Approximate values from a learned model.

[ML-DFT-r2SCAN] O6 Ti1 W2 [P2₁/c]: lattice vibrational free energy at 1000 K = -193 meV per atom
[ML-DFT-r2SCAN] As1 Cu2 O5 Ti1 [C2/c]: lattice vibrational free energy at 1000 K = -248 meV per atom